Machine-learning estimates, not calculations

We ran ML-estimated r2SCAN+rVV10 on TaB(111) (Cmcm) grown on MgTa2O6(100) (P4_2/mnm) (remark: this method failed a lab check: work of separation) and found that its W_sep is 1.56 J m⁻².